Estimates, from a fitted model

For each compound: ML-estimated specific electrical resistance [μΩ cm]; ML-estimated volume per atom [Å³/atom]
HfVSnC = 44.2 15.3
GdAl6 (Pm-3m) = 32.6 19.2
tetragonal PrFe₁₁Cr (I4/mmm, No. 139) = 89 13.6
CdFe2As2 = 378 17.0
CMo₂Sn₂ = 66 16.6
YCo₂B₂C = 42.9 10.9
tetragonal CeSiAg₃ (P4mm, No. 99) = 71 20
MoSi = 54 14.0